Estimated by a model fitted to DFT

| Formula | Symmetry | Case | Method | Result |
|---|---|---|---|---|
| monoclinic HfO2 | - | zirconium–chromium defect pair (Zr_Hf–Cr_i) | ML-HSE | E_bind for (Zr_Hf-Cr_i)[+3] formed from Zr_Hf[0] + Cr_i[+3] (energy cost of separating the pair) 0.05 eV |
| β-Ga2O3 | - | tantalum–oxygen defect pair (Ta_Ga–O_i) | surrogate HSE | E_bind for (Ta_Ga-O_i)[+2] formed from Ta_Ga[+2] + O_i[0] (energy cost of separating the pair) 0.34 eV |
| MgO | Fm-3m | Li on Mg's site next to interstitial Mn | ML-estimated HSE | E_bind for (Li_Mg-Mn_i)[0] formed from Li_Mg[−1] + Mn_i[+1] (energy cost of separating the pair) 0.95 eV |
| wurtzite GaN | P6_3mc, #186 | iron–lithium defect pair (Fe_i–Li_i) | surrogate HSE | E_bind for (Fe_i-Li_i)[+3] formed from Fe_i[+2] + Li_i[+1] (energy cost of separating the pair) -0.67 eV |
| 4H-SiC | P63mc | Bi on Si's site next to O on C's site | ML-predicted HSE | E_bind for n-type limit, EF = Ec (energy cost of separating the pair) 1.96 eV |
| rutile TiO2 | P42/mnm | Cl on O's site next to Mn on Ti's site | surrogate HSE | E_bind for (Cl_O-Mn_Ti)[+4] formed from Cl_O[+3] + Mn_Ti[+1] (energy cost of separating the pair) 0.01 eV |
| diamond cubic Si | Fd-3m, #227 | silver–tin defect pair (Ag_Si–Sn_Si) | ML-predicted HSE | E_bind for (Ag_Si-Sn_Si)[−1] formed from Ag_Si[−1] + Sn_Si[0] (energy cost of separating the pair) 0.31 eV |
| ZB InP | - | tin–titanium defect pair (Sn_In–Ti_In) | estimated HSE | E_bind for (Sn_In-Ti_In)[+1] formed from Sn_In[+1] + Ti_In[0] (energy cost of separating the pair) -0.01 eV |
| cubic Sc2O3 | Ia-3, #206 | chlorine–sodium defect pair (Cl_O–Na_i) | surrogate HSE | E_bind for EF = Ev + Eg/2 (energy cost of separating the pair) -0.08 eV |
| theta-Al2O3 | - | hafnium–phosphorus defect pair (Hf_Al–P_O) | ML-predicted HSE | E_bind for EF = Ev + Eg/2 (energy cost of separating the pair) 0.94 eV |
| wurtzite AlN | P63mc | Fe on Al's site next to Mg on Al's site | surrogate HSE | E_bind for (Fe_Al-Mg_Al)[−2] formed from Fe_Al[−1] + Mg_Al[−1] (energy cost of separating the pair) -0.5 eV |
| InGaZnO4 | P2/m | Ag on In's site next to Y on Ga's site, an ordered alloy | estimated HSE | E_bind for (Ag_In-Y_Ga)[−1] formed from Ag_In[−1] + Y_Ga[0] (energy cost of separating the pair) 0.18 eV |
| bixbyite In2O3 | Ia-3, #206 | silver–copper defect pair (Ag_In–Cu_i) | ML-predicted HSE | E_bind for neutral defects (energy cost of separating the pair) 3.88 eV |
| alpha-quartz SiO2 | P3221 | Na on Si's site next to interstitial Cu | ML-estimated HSE | E_bind for (Na_Si-Cu_i)[−1] formed from Na_Si[−2] + Cu_i[+1] (energy cost of separating the pair) 3.64 eV |
| 2H-MoS2 | - | beryllium–nickel defect pair (Be_i–Ni_i) | ML-predicted HSE | E_bind for neutral defects (energy cost of separating the pair) 0.37 eV |
| monoclinic ZrO2 | - | chlorine–fluorine defect pair (Cl_i–F_i) | estimated HSE | E_bind for Fermi level at the host's own trapped hole's level (energy cost of separating the pair) 0.79 eV |
| zinc-blende GaAs | - | aluminum–oxygen defect pair (Al_Ga–O_As) | estimated HSE | E_bind for neutral defects (energy cost of separating the pair) 0.45 eV |
| h-BN | P6_3/mmc, #194 | carbon–sodium defect pair (C_N–Na_B) | estimated HSE | E_bind for neutral defects (energy cost of separating the pair) 1.48 eV |
| α-quartz GeO2 | P3_121, #152 | sulfur–sulfur defect pair (S_O–S_O) | ML-estimated HSE | E_bind for neutral defects (energy cost of separating the pair) 0.17 eV |
| cubic BAs | F-43m, #216 | interstitial chlorine atom paired with an interstitial vanadium atom | ML-estimated HSE | E_bind for (Cl_i-vanadium_i)[+2] formed from Cl_i[+1] + vanadium_i[+1] (energy cost of separating the pair) 0.42 eV |
| 2H-WS2 | P63/mmc | Re on W's site next to Se on S's site | ML-HSE | E_bind for neutral defects (energy cost of separating the pair) -0.06 eV |
| HfZrO4 | Pc, #7 | silver–oxygen defect pair (Ag_Hf–O_i), alloy in an ordered configuration | ML-predicted HSE | E_bind for (Ag_Hf-O_i)[−2] formed from Ag_Hf[−2] + O_i[0] (energy cost of separating the pair) 0.74 eV |
| C | Fd-3m | Sn on C's site next to interstitial F | surrogate HSE | E_bind for neutral defects (energy cost of separating the pair) 1.04 eV |
| diamond-cubic Ge | - | arsenic–oxygen defect pair (As_Ge–O_Ge) | ML-HSE | E_bind for n-type limit, EF = Ec (energy cost of separating the pair) 1.42 eV |
| zinc-blende ZnSe | - | calcium–germanium defect pair (Ca_Zn–Ge_Zn) | ML-estimated HSE | E_bind for (Ca_Zn-Ge_Zn)[+2] formed from Ca_Zn[0] + Ge_Zn[+2] (energy cost of separating the pair) 0.16 eV |
| β-Si3N4 | P63/m | Sc on Si's site next to Ta on Si's site | estimated HSE | E_bind for (Sc_Si-Ta_Si)[+1] formed from Sc_Si[0] + Ta_Si[+1] (energy cost of separating the pair) 0.34 eV |